Learned estimates of DFT results for possibly hypothetical materials (not calculations):

Task: estimate the ML-r2SCAN+rVV10 result for Ba5Sn2P6 (Pbam).
Answer: Pugh's ratio B/G 1.77

Q: What does ML-r2SCAN meta-GGA give for Rh6PtPd18Ni3Cu4 (P31m)?
A: The reflectance at the dip is 63.6 %.

Task: estimate the ML-r2SCAN+rVV10 result for P63/mmc Mo2GaC(10-12) on P63/mmc Hf(10-11), fit 4.
Answer: junction contact potential 0.25 eV

Task: estimate the ML-r2SCAN+rVV10 result for Ba6Sb3S2 (I4/mmm).
Answer: net spin moment 0.002 μB per atom

Q: What does ML-HSE06 hybrid DFT give for Ge4H2N5NaO (P21/c)?
A: The estimated Eg^dir is 4.11 eV.

Task: estimate the ML-r2SCAN meta-GGA result for Tb2CdGe2 (P4/mbm).
Answer: imaginary part of the dielectric constant due to interband transitions at 1.5 eV 17.6

Q: What does ML-r2SCAN meta-GGA give for IrAlGe2 (C2/m)?
A: The min(E_non-FM) − EFM is -2 meV per magnetic atom.

Task: estimate the ML-r2SCAN meta-GGA result for NiFeLaGe2 (I-4m2).
Answer: figure of merit ρλ along the optimal transport axis 20.3 ×10⁻¹⁶ Ω m²

Task: estimate the ML-r2SCAN meta-GGA result for V2Nb2SrO11 (R-3m).
Answer: energy separation between the two highest valence bands 0.082 eV

Q: What does ML-r2SCAN+U give for CuMn2YO6 (P1)?
A: The DOS at the Fermi level is 0.089 per eV per atom.

Task: estimate the ML-r2SCAN+rVV10 result for P42/mnm RuO2(110) on Fm-3m Al(111).
Answer: junction contact potential 1.38 eV

Q: What does ML-r2SCAN meta-GGA give for LiLaP2O7 (Pnma)?
A: The m*h,∥c is 6.4 m0.